Estimates from a network trained on simulations for real and hypothetical materials (not first-principles results).

Within ML-r²SCAN, the (110) surface of Na2Ge2Se5 (Pbca) is found to have a surface formation energy of 0.22 J/m^2.

Within ML-r²SCAN, Hf3Zn2N2 (P-6m2) is found to have a rigidity modulus of 90 GPa.

Within ML-r²SCAN, Dy7Al2W8Br7O34 (P1, triclinic) is found to have a CBM effective mass of 5.2 m_e.

Within ML-r2SCAN with HSE06 band edges, an O_S center in Ga2S3 (Imm2, orthorhombic) (remark: further charges may be stable) is found to have a donor level (+1/0) above Ev of 0.10 eV.

The (101) surface of Ti5HfSc5 (C2/m) was studied in ML-r²SCAN, where its E_vac − EF equals 3.65 eV.

Sn2O (P42/mcm, tetragonal) was studied in ML-r2SCAN+rVV10, where its heat of formation equals -0.77 eV atom⁻¹.

Ca3AlAs3 (100) (Pnma, orthorhombic) was studied in ML-r²SCAN, where its valence band maximum below the vacuum level equals 3.51 eV.

the Rh3Se8–Cd2SeTe (110) interface was studied in ML-r2SCAN with HSE06 band edges (remark: this method failed a lab check), where its n-type SBH equals 0.21 eV.

Within ML-r2SCAN+rVV10, non-crystalline 63.7HfO2-26.4ZrO2-9.9Al2O3 (mol%) (remark: a learned potential made the glass) is found to have a ΔE_form of -3.63 eV atom⁻¹.

Y13ErCo3Te9Se2 (Cmcm, orthorhombic) was studied in ML-r²SCAN, where its heat of formation equals -1.40 eV atom⁻¹.

Within ML-r²SCAN, Ca4AgP4Ir2Pd (P4/mmm, tetragonal) is found to have a heat of formation of -1.02 eV atom⁻¹.

Sr2CaPb2S5O20 (P-1, triclinic) was studied in ML-r²SCAN, where its rigidity modulus equals 26.1 GPa.